Estimates, from a fitted model

For each compound: ML-estimated E_g [eV]; ML-estimated thermal conductivity [W/(m K)]; ML-estimated highest zone-centre phonon frequency [cm⁻¹]; ML-estimated dielectric constant; ML-estimated bulk modulus K [GPa]
CuSnAsS is 0.94 2.53 314 17.3 62
silver erbium gallium sulfide AgErGa$_4$S$_8$ is 2.74 1.18 411 10.4 53
CsSr0.16Ba1.84SnS4Cl is 3.13 0.67 397 10.3 25.8
In3AsP2 is 1.06 18.1 320 13.1 65
LuRuAsSe6 is 0.90 1.44 280 18.1 46.0
cadmium mercury telluride Cd$_{0.84}$Hg$_{0.16}$Te is 0.92 1.25 159 11.7 40.3
Ga2GePbSe5.7S0.3 is 2.00 0.65 348 18.1 33.1
Rb$_2$SeBr$_6$ is 2.05 0.56 223 8.7 16.1
CoBiSCl$_2$ is 1.39 0.97 372 15.3 37.7
CsSi$_2$As$_3$ (C2/c) is 1.20 3.52 472 11.0 25.2
PrOBiS$_2$ is 1.01 1.80 445 70 68
BaAg$_2$Ge$_{0.04}$Si$_{0.96}$S$_4$ is 2.39 0.53 521 11.1 50.1
copper strontium tin selenide (SrCu$_2$SnSe$_4$) is 1.59 0.86 245 12.9 42.8
Ag$_4$Ba$_3$Na$_6$S$_{26}$Si$_9$ is 3.16 0.62 608 9.2 32.1
potassium sodium bismuth sulfide K$_{0.3}$Na$_{2.7}$BiS$_3$ is 2.01 0.77 305 15.3 25.7
SrLaTeO (P4/nmm) is 1.97 3.89 398 15.5 58
zirconium zinc silver sulfide Zr$_3$Zn$_3$Ag$_2$S$_{10}$ is 1.70 1.09 376 21.6 69
In1.9Te3Bi0.1 is 0.98 0.72 187 20.2 24.4
Ge$_2$Te$_4$Pb is 0.47 0.60 219 44.6 29.2
Ba3Na3GaP4 is 1.38 1.32 311 15.5 37.4
Ba$_{0.2}$Ca$_{3.8}$As$_2$O is 1.68 1.75 395 22.7 59
AgVO2.91S0.09 is 1.59 1.64 861 35.0 132
SiSbTe2.5Se0.5 is 0.66 0.78 480 39.1 32.7
indium cobalt oxide In$_2$CoO$_4$ is 2.34 7.8 637 10.4 177
gallium copper tin oxide Ga$_{0.18}$CuSn$_{0.82}$O$_2$ is 2.01 2.67 717 11.5 95
Cs7 Er1 S2 Se3 is 2.80 0.53 217 8.4 17.7
rubidium mercury sulfide Rb$_2$HgS$_2$ is 3.05 0.87 334 7.6 18.6
Ge2OS6SnSr2 (P-421m) is 2.76 0.81 664 12.0 41.6
Lu2ZrS5 is 1.53 1.77 380 22.1 88
Mg$_6$Ge$_7$S$_{20}$ (C2/c) is 2.99 2.31 452 8.8 39.6
Lu$_{0.2}$Tb$_{0.8}$PO$_4$ is 8.02 5.7 1065 8.4 146
MoSe$_{1.96}$S$_{0.04}$ is 1.48 26.3 376 13.8 45.8